A fitted model's guesses for possibly hypothetical materials:

| Compound | Functional | Valence offset (film less substrate) [eV] |
|---|---|---|
| Na2Se(111) on a KHgF3(100) substrate | ML-r2SCAN+rVV10 with HSE06 band edges | 0.86 |